Output of a DFT surrogate for known or invented materials

We ran ML-r2SCAN+rVV10 with HSE06 band edges on a film of Os (0001) on scheelite-structured CaWO$_4$ (001) and found that its n-SBH is 1.6 eV.
When ordered Mg$_{0.25}$Hg$_{0.25}$Zn$_{0.5}$Te [I$\bar{4}$] is calculated with ML-HSE06, the electronic part of the relative permittivity (ε$_{el}$) is 7.3.
We ran ML-r2SCAN+rVV10 on SiSe3 [C2/m] and found that its predicted E$_g$ is 1.4 eV.
When BaAu3GaAl [Cmcm] is calculated with ML-r2SCAN, the ħω_p is 3.8 eV.
We ran ML-r2SCAN+rVV10 on TlRb2VSe3O [Cmc21] and found that its compression modulus is 19 GPa.
We ran ML-LDA on the (111) facet of Hf$_3$ZrTa$_3$Al$_2$Ir$_{18}$ [P2/m] and found that its E$_{vac}$ − E$_F$ is 5.0 eV.
We ran ML-HSE06 on CsLuMgTe$_3$ [Cmcm] and found that its electronic part of the relative permittivity (ε$_{el}$) is 5.4.
We ran ML-HSE06 on KMgH$_9$C$_2$O$_{10}$ [C2/c] and found that its electronic part of the relative permittivity (ε$_{el}$) is 2.2.
We ran ML-r2SCAN+D4 on Li3Mg2USe6 [C2/m] and found that its compression modulus is 44 GPa.
We ran ML-RPBE on TmNi2Si2 (103) [I4/mmm] and found that its DFT-RPBE adsorption energy E$_{ads}$ of N is -0.8 eV.
We ran ML-HSE06 on BaLi$_3$Ca$_3$CdO$_{16}$ [Pm$\bar{3}$m] and found that its predicted E$_g$ is 0.0 eV.
We ran ML-HSE06 on Al replacing Y in Y$_2$S$_3$ [R$\bar{3}$m] (remark: further charges may be stable) and found that its (+/0) CTL above the VBM is 0.2 eV.
When amorphous Cu82Sc18 oxide is calculated with ML-r2SCAN+rVV10 (remark: a learned potential made the glass), the E$_{form}$ is -1.7 eV per atom.
When non-crystalline As-Te-Ge-S (29 at.% Te, 17 at.% Ge and 10 at.% S, balance As) is calculated with ML-r2SCAN (remark: a learned potential made the glass), the zero-frequency dielectric constant is 18.
We ran ML-r2SCAN on amorphous Sn63Ni19Ga18 oxide (remark: a learned potential made the glass) and found that its zero-frequency dielectric constant is 14.
When Ta$_2$B in contact with AlGaN$_2$ (10$\bar{1}$0) is calculated with ML-r2SCAN with HSE06 band edges (remark: this method failed a lab check), the n-SBH is 1.5 eV.
We ran an ML model of the study of a defect (r2SCAN+rVV10, against HSE06's band edges) on H at an interstitial site in ordered InAs$_{0.5}$P$_{0.5}$ [P$\bar{4}$m2] (remark: further charges may be stable) and found that its defect formation energy at mid-gap under the most favorable growth conditions is 1.4 eV.
We ran ML-HSE06 on the (102) surface of In2SiTe [I-42d] (from the bulk band edges) and found that its VBM depth below vacuum is 5.1 eV.
We ran ML-r2SCAN on a neutral Ni vacancy in MoCoNi3 [Cmcm] (Ni-rich) and found that its formation energy E$_f$ is 1.8 eV.
We ran ML-r2SCAN and r2SCAN+rVV10 on ordered RbI$_{0.625}$Br$_{0.375}$ [R$\bar{3}$m] and found that its ε(0) is 4.8.
We ran ML-HSE06 on SiCH3 [P-3] and found that its predicted E$_g$ is 3.3 eV.
When SrTiOs$_2$ [P4/nmm] is calculated with ML-r2SCAN+U, the formation enthalpy is -0.2 eV per atom.
We ran ML-r2SCAN on InGaCrO6 [C2/c] (remark: without LO-TO splitting) and found that its maximum zone-center phonon frequency (no LO-TO splitting) is 749 cm^-1.
When Fd-3m ZrW2(110) on P63/mmc Mg(0001) is calculated with ML-r2SCAN+rVV10 (remark: this method failed a lab check), the interfacial work of separation is 2.9 J/m².